copper cobalt selenide (Cu₄CoSe₄) (space group C2/m, no. 12)
functional: ML-r2SCAN
predicted E_gap: 0.00 eV

intermetallic AuNi₁₂Sn₃ (space group P4/mmm, no. 123)
functional: ML-r2SCAN
predicted E_gap: 0.00 eV

K8Mg8Co8Br5Cl35 (space group P21212)
functional: ML-r2SCAN+rVV10
predicted E_gap: 1.61 eV

intermetallic LaTi₄Co (space group C2/c, no. 15)
functional: ML-r2SCAN
predicted E_gap: 0.00 eV